Neural-network predictions (not calculations)

Q: What does ML-DFT-r2SCAN give for the (1 1 0) BeZn2Ge surface (Fm-3m)?
A: The adsorption energy of CO by r2SCAN is -0.69 eV.

Task: estimate the ML-RPBE result for the (1 0 1) MoZrSi surface (P4/nmm).
Answer: adsorption energy of N by RPBE -1.90 eV

Q: What does ML-RPBE give for the (1 0 -1) BiPbPt surface (P2/m)?
A: The adsorption energy of C by RPBE is 4.17 eV.

Q: What does ML-RPBE give for the (1 0 1) CuNiMg surface (Imma)?
A: The adsorption energy of H by RPBE is -0.47 eV.

Task: estimate the ML model of the study of adsorption in HSE06 (starting from r2SCAN's structures) result for the (1 1 0) Ni2Mo3C surface (P4132).
Answer: adsorption energy of O by HSE06 -1.30 eV

Q: What does ML-RPBE give for the (010) surface of CaLaB (Cmcm)?
A: The adsorption energy of H by RPBE is -0.59 eV.

Q: What does ML-DFT-r2SCAN give for the (0 0 1) Ga3CuAs2Se2 surface (P-4m2)?
A: The adsorption energy of F by r2SCAN is 0.87 eV.

Q: What does an ML model of the study of adsorption in HSE06+D4 (starting from r2SCAN's structures) give for the (1 1 -2) NbY2La3N6 surface (C2/m)?
A: The adsorption energy of H by HSE06+D4 is -0.53 eV.

Task: estimate the ML-RPBE result for the (11-1) surface of Ba10Ga8NiC50 (P2/m).
Answer: adsorption energy of H by RPBE -0.31 eV

Task: estimate the ML-RPBE result for the (10-14) surface of Mo5O12 (R-3c).
Answer: adsorption energy of Cl by RPBE -0.76 eV

Q: What does an ML model of the study of adsorption in HSE06 (starting from r2SCAN+rVV10's structures) give for the (10-14) surface of Ge5Te6 (R-3m)?
A: The adsorption energy of O by HSE06 is 1.14 eV.

Task: estimate the ML model of the study of adsorption in HSE06 (starting from r2SCAN+rVV10's structures) result for the (20-1) surface of K2ZrZnIn2Br10 (Cc).
Answer: adsorption energy of CO by HSE06 -0.16 eV